Learned estimates of DFT results for materials that may not exist.

crystal	space group	system	theory	remark	result
B (boron)	No. 166	substitutional Rh impurity, in the growth regime where the defect forms most readily	ML-r²SCAN with HSE06 band edges	further charges may be stable	formation energy (EF = Eg/2) 3.5 eV
HfRh3 contact to InAlAs2 (001)	-	-	ML-DFT (r2SCAN)	-	areal energy density of the interface 0.4 J m-2
Al11O15N	No. 1	O-site vacancy	ML-r²SCAN with HSE06 band edges	further charges may be stable	(+1/0) defect level above the top of the valence band 3.0 eV
BaCuScTe2Se	Cmcm	Cl on Se's site	ML-r²SCAN+rVV10 with HSE06 band edges	further charges may be stable	(+1/0) defect level above the top of the valence band 1.0 eV
LiLa6Al3Se14	No. 143	-	ML-r²SCAN+rVV10	-	B0 55 GPa
NaTi2HN3	No. 123	-	ML-r²SCAN, quasi-harmonic to first order	-	mean linear thermal expansion coefficient at room temperature from r2SCAN 14 ppm/K
YIr contact to H-terminated diamond (001)	-	-	ML-r²SCAN with HSE06 band edges	this method failed a lab check	barrier height ΦBn 3.5 eV
Cs2SnTe4 (111) surface	No. 2	from the bulk band edges	ML-hybrid DFT (HSE06)	-	ionization energy 4.5 eV
TiAl (101)/lithium niobate-type LiTaO3 (10−10) stack	-	-	ML-r²SCAN+rVV10 with HSE06 band edges	-	barrier height ΦBn 0.8 eV
Bi2Sb3Si3	No. 1	-	ML-r²SCAN+rVV10	-	estimated energy gap 0.0 eV
P-62m Pd2Si(10-10) on P-4m2 Si3Ge(112) [diamond structure (110)]	-	-	ML-r²SCAN+rVV10 with HSE06 band edges	this method failed a lab check	barrier height ΦBn 0.5 eV
amorphous Si0.75Ta0.25O1.79N0.22	-	-	ML-DFT (r2SCAN)	a learned potential made the glass	form. energy -2.7 eV per atom